Machine-learning estimates, not calculations

1. theta-Al2O3, one Si atom in place of a host O atom with Lu substituting for Al as its nearest neighbour: ML-estimated HSE06 energy lowering upon pairing, Lu_Al(0) + Si_O(-1) → Lu_Al–Si_O(-1) 0.28 eV
2. diamond cubic Si (Fd-3m), missing silicon atom next to a nitrogen atom at an interstitial site: estimated HSE06 pair binding energy for a Fermi level at the valence band's top 2.38 eV
3. 4H-SiC, Li on C's site next to interstitial F: ML-estimated HSE06 charge-conserving binding energy for Li_C(-1) + F_i(-1) → Li_C–F_i(-2) 1.61 eV
4. β-Si3N4, C_Si-Sn_Si complex: estimated HSE06 binding energy (attraction positive) for C_Si(-2) + Sn_Si(0) → C_Si–Sn_Si(-2) 1.06 eV
5. zinc-blende GaAs, chlorine interstitial beside copper replacing a gallium atom: ML-estimated HSE06 association energy for Cu_Ga(-2) + Cl_i(+1) → Cu_Ga–Cl_i(-1) 1.13 eV
6. bixbyite In2O3 (Ia-3), Ta substituting for In in the first coordination shell of Zr on the In sublattice: ML-estimated HSE06 binding energy in the neutral charge state -0.57 eV
7. wurtzite AlN (P63mc), extra Co atom between lattice sites adjacent to substitutional Zr on the Al site: ML-predicted HSE06 pair binding energy (Zr_Al(0) + Co_i(0) → Zr_Al–Co_i(0)) 1.15 eV
8. cuprite Cu2O, Ca at a Cu site paired with N substituting for O: estimated HSE06 defect-pair binding energy for Ca_Cu(+1) + N_O(-1) → Ca_Cu–N_O(0) 0.78 eV